According to ML-r²SCAN with HSE06 band edges, N on O's site in LaOI [P4/nmm] (in the growth that favours it most) (remark: further charges may be stable) has a formation energy with Fermi level at valence band top (charge +2) of -0.2 eV. According to ML-r²SCAN+rVV10 with HSE06 band edges, Hg vacancy in MgHgS2 [P3m1] (in the growth that favours it most) (remark: further charges may be stable) has a formation energy with Fermi level at valence band top (charge +2) of 1.0 eV. At the ML-r²SCAN+rVV10 with HSE06 band edges level, the In_S defect in AgInS₂ [I4̄2d] (growth conditions giving the lowest defect formation energy) (remark: further charges may be stable) shows a formation energy with Fermi level at valence band top (charge +2) of 1.6 eV. According to ML-r²SCAN with HSE06 band edges, the V_Al defect in AlAs₃Ga₂ [Imm2] (growth conditions giving the lowest defect formation energy) (remark: further charges may be stable) has a formation energy with Fermi level at valence band top (charge +2) of 2.6 eV. At the ML-r²SCAN with HSE06 band edges level, the V_Sb defect in AsSb₃Sr₆ [P2₁/c] (growth conditions giving the lowest defect formation energy) (remark: further charges may be stable) shows a formation energy with Fermi level at valence band top (charge +2) of -0.1 eV. At the ML-r²SCAN+rVV10 with HSE06 band edges level, a vanadium-for-Cd substitution in CdS [F4̄3m] (growth conditions giving the lowest defect formation energy) (remark: further charges may be stable) shows a formation energy with Fermi level at valence band top (charge +2) of -0.6 eV. According to ML-r²SCAN+rVV10 with HSE06 band edges, Te on Zn's site in CaZnTe2 [Pmn21] (in the growth that favours it most) (remark: further charges may be stable) has a formation energy with Fermi level at valence band top (charge +2) of 0.7 eV. At the ML-r²SCAN+rVV10 with HSE06 band edges level, the Mn_Mg defect in GeMgSb₂ [I4̄2d] (growth conditions giving the lowest defect formation energy) (remark: further charges may be stable) shows a formation energy with Fermi level at valence band top (charge +2) of 1.1 eV. At the ML-r²SCAN with HSE06 band edges level, interstitial Ti in MgGaTiN3 [Cc] (in the growth that favours it most) (remark: further charges may be stable) shows a formation energy with Fermi level at valence band top (charge +2) of 0.2 eV. At the ML-r²SCAN with HSE06 band edges level, the V_Te defect in CdTe₅Zn₄ [R3m] (growth conditions giving the lowest defect formation energy) (remark: further charges may be stable) shows a formation energy with Fermi level at valence band top (charge +2) of 0.9 eV. According to ML-r²SCAN with HSE06 band edges, the V_Zn defect in Mg₃O₁₂SrW₂Zn₂ [R3m] (growth conditions giving the lowest defect formation energy) (remark: further charges may be stable) has a formation energy with Fermi level at valence band top (charge +2) of 1.4 eV. According to ML-r²SCAN with HSE06 band edges, S vacancy in SrAl2Te2S2 [R-3m] (in the growth that favours it most) (remark: further charges may be stable) has a formation energy with Fermi level at valence band top (charge +2) of -0.8 eV. At the ML-r²SCAN+rVV10 with HSE06 band edges level, the O_Se defect in Se₃Zr [P2₁/m] (growth conditions giving the lowest defect formation energy) (remark: further charges may be stable) shows a formation energy with Fermi level at valence band top (charge +2) of 2.1 eV. At the ML-r²SCAN with HSE06 band edges level, interstitial O in CH8AsN3O4 [P21/c] (in the growth that favours it most) (remark: further charges may be stable) shows a formation energy with Fermi level at valence band top (charge +2) of 1.2 eV. At the ML-r²SCAN with HSE06 band edges level, the V_Al defect in Al₁₂Ca₃MoO₂₄ [P2] (growth conditions giving the lowest defect formation energy) (remark: further charges may be stable) shows a formation energy with Fermi level at valence band top (charge +2) of 3.0 eV. At the ML-r²SCAN with HSE06 band edges level, the Hf_Zr defect in N₄Zn₄Zr [P1̄] (growth conditions giving the lowest defect formation energy) (remark: further charges may be stable) shows a formation energy with Fermi level at valence band top (charge +2) of 0.4 eV.